Estimates for ideal, clean interfaces

We ran surrogate r²SCAN+rVV10 on a film of tetragonal TmOI(001) on trigonal Pr₂O₃(0001) and found that its W_sep is 0.7 J/m^2.

We ran surrogate r²SCAN+rVV10 on La(111) on B-ended TaB2(0001) (aluminium diboride structure) (remark: this method has passed no lab check, and failed one on pairs that react) and found that its W_sep is 3.8 J/m^2.